Estimated by a model fitted to DFT

Task: estimate the ML-predicted r²SCAN+rVV10 result for a Zr(0001)/Ti-terminated Ti2AlC(0001) stack (remark: this method has passed no lab check, and failed one on pairs that react).
Answer: work of separation 4 J/m²

Q: What does ML-predicted r²SCAN+rVV10 give for a Ba(110)/LaScO3(001) stack (remark: this method failed a lab check: a work of adhesion's change between two substrates)?
A: The work of separation is 0.8 J/m².

Q: What does ML-predicted r²SCAN+rVV10 give for Er(0001) [P6_3/mmc] on top of Cu3Al(100) [Pmmn]?
A: The work of separation is 3.14 J/m².

Task: estimate the ML-predicted r²SCAN+rVV10 result for LaRhO3(100) [Pnma] on top of LiBr(110) [Fm-3m].
Answer: work of separation 1.38 J/m²

Task: estimate the ML-predicted r²SCAN+rVV10 result for VN(100) [Fm-3m] on top of ZrNi3(10-10) [P6_3/mmc].
Answer: work of separation 2.73 J/m²

Task: estimate the ML-predicted r²SCAN+rVV10 result for Ta2N(0001) [P-31m] on top of HfSe3(001) [P2_1/m] (remark: this method failed a lab check: work of separation).
Answer: work of separation 3.01 J/m²

Q: What does ML-predicted r²SCAN+rVV10 give for W2B(211) [I4/mcm] on top of Ca(100) [Fm-3m]?
A: The work of separation is 2.73 J/m².

Q: What does ML-predicted r²SCAN+rVV10 give for CoB(210) [Pnma] on top of VRh3(110) [Pm-3m]?
A: The work of separation is 4.65 J/m².

Q: What does ML-predicted r²SCAN+rVV10 give for DyH2(111) [Fm-3m] on top of HoMg(100) [Pm-3m]?
A: The work of separation is 1.51 J/m².

Task: estimate the ML-predicted r²SCAN+rVV10 result for Ta2B(101) [I4/mcm] on top of Si2N2O(010) [Cmc2_1] (remark: this method failed a lab check: work of separation).
Answer: work of separation 3.05 J/m²

Task: estimate the ML-predicted r²SCAN+rVV10 result for NbB2(10-11) [P6/mmm] on top of BaBiO3(111) [C2/m] (remark: this method failed a lab check: work of separation).
Answer: work of separation 2.65 J/m²

Task: estimate the ML-predicted r²SCAN+rVV10 result for RuTe2(100) [Pa-3] on top of KO(010) [Cmce].
Answer: work of separation 0.44 J/m²

Task: estimate the ML-predicted r²SCAN+rVV10 result for FeAl6(111) [Cmcm] on top of Yb(111) [Fm-3m].
Answer: work of separation 2.1 J/m²

Q: What does ML-predicted r²SCAN+rVV10 give for BaCO3(001) [Pnma] on top of GaP(110) [F-43m]?
A: The work of separation is 0.37 J/m².

Q: What does ML-predicted r²SCAN+rVV10 give for HfW2(111) [Fd-3m] on top of Ir(110) [Fm-3m]?
A: The work of separation is 6.22 J/m².

Q: What does ML-predicted r²SCAN+rVV10 give for FeCo(110) [Pm-3m] on top of ZnWO4(010) [P2/c] (remark: this method failed a lab check: work of separation)?
A: The work of separation is 1.28 J/m².

Task: estimate the ML-predicted r²SCAN+rVV10 result for Pt(100) [Fm-3m] on top of LiC(011) [Immm] (remark: this method failed a lab check: work of separation).
Answer: work of separation 2.39 J/m²

Q: What does ML-predicted r²SCAN+rVV10 give for PtSi(011) [Pnma] on top of Ti2Se(010) [Pnnm]?
A: The work of separation is 2.99 J/m².

Task: estimate the ML-predicted r²SCAN+rVV10 result for RbIO3(11-20) [R3m] on top of MgAl2O4(110) [Fd-3m].
Answer: work of separation 1.02 J/m²

Task: estimate the ML-predicted r²SCAN+rVV10 result for NbPd3(101) [I4/mmm] on top of Fe(111) [Im-3m].
Answer: work of separation 5.27 J/m²

Task: estimate the ML-predicted r²SCAN+rVV10 result for MoB2(01-12) [R-3m] on top of Po(100) [Pm-3m].
Answer: work of separation 1.59 J/m²

Task: estimate the ML-predicted r²SCAN+rVV10 result for CaF2(110) [Fm-3m] on top of ScAuSn(110) [F-43m].
Answer: work of separation 0.95 J/m²

Task: estimate the ML-predicted r²SCAN+rVV10 result for Re(0001) [P6_3/mmc] on top of LaRh(010) [Cmcm].
Answer: work of separation 2.74 J/m²

Task: estimate the ML-predicted r²SCAN+rVV10 result for P63/mmc LaSeF(0001) on R-3m RbLuO2(10-14).
Answer: work of separation 1.17 J/m²